The numbers that follow are not calculations or measurements: all are machine-learned estimates of what the specified method would give. Some random noise has been added.

Here the Eb for neutral defects (positive means attraction) for an O vacancy complexed with H at an interstitial site in anatase TiO2 is given by ML-estimated DFT-HSE06 as 1.3 eV.
The binding energy (positive if they attract) (between neutral defects) obtained with ML-estimated DFT-HSE06 for the Zn–Zr complex (Zn_In–Zr_i) in cubic In2O3 is 3.82 eV.
According to ML-estimated DFT-HSE06, the binding energy for neutral pair from neutral constituents (energy cost of separating the pair) for Nb on Ga's site next to interstitial Fe in zinc-blende GaP (F-43m) equals 1.4 eV.
According to ML-estimated DFT-HSE06, the pair binding energy (neutral defects, energy released on pairing) for Br_F-As_Ca in cubic calcium fluoride equals 0.73 eV.
The short answer is that the ML-estimated DFT-HSE06 pair binding energy (neutral defects, isolated defects minus complex) for a vacancy of Ce next to interstitial Na in ceria (CeO2) (Fm-3m) is 4.69 eV.
Question: For the Al-C pair (Al_i–C_i) in cubic CaF2, what is the binding energy (positive if they attract) (between neutral defects) in ML-estimated DFT-HSE06? Answer: 4.41 eV.
The Eb (neutral pair from neutral constituents, energy cost of separating the pair) for Ga on W's site next to interstitial W in 2H-WSe2 (P63/mmc), according to ML-estimated DFT-HSE06, is about 4.07 eV.
As for the Au_Sn–Au_i pair in rutile SnO2 (P4_2/mnm), the binding energy (positive if they attract) (between neutral defects) with ML-estimated DFT-HSE06 comes out at 1.31 eV.
Next is substitutional In on the Mo site with Si occupying one S site as its nearest neighbour in MoS₂ monolayer, where ML-estimated DFT-HSE06 puts the binding energy (drop in energy from two distant neutral defects to one neutral pair) at about 1.3 eV.
The ML-estimated DFT-HSE06 result for the complex binding energy (sum of the two neutral formation energies minus that of the neutral pair) of the nearest-neighbour pair of S occupying one Se site and Sc on the W sublattice in WSe₂ monolayer is 0.9 eV.
Estimated pair binding energy (positive if bound) for neutral defects for Au on Sn's site next to interstitial Hf in rutile SnO2 (P42/mnm) (ML-estimated DFT-HSE06): 5.05 eV.
Evaluating the pair binding energy (energy of the isolated neutral defects minus that of the neutral pair) for In at a site normally held by Te paired with an adsorbed Ni atom at nearest-neighbour distance in MoTe₂ monolayer with ML-estimated DFT-HSE06 gives 1.3 eV.
Based on ML-estimated DFT-HSE06, the E_b (> 0 is attractive) for neutral defects for the (As(Y) + Cl(O)) complex in cubic Y2O3 (#206) is estimated at 1.12 eV.
If you need the binding energy of the complex (energy released on pairing) for neutral pair from neutral constituents for Bi on P's site next to interstitial Ni in zinc-blende GaP (F-43m), ML-estimated DFT-HSE06 gives about 0.7 eV.
